Machine-learning estimates, not calculations

trigonal HfTe2 (0001)/cubic PdGa (100)
functional: estimated r²SCAN+rVV10
work of separation: 0.76 J/m²

P4/mmm FePt(100) on I-42m Cu2CdSiTe4(110)
functional: estimated r²SCAN+rVV10
remark: this method failed a lab check: work of separation
work of separation: 2.24 J/m²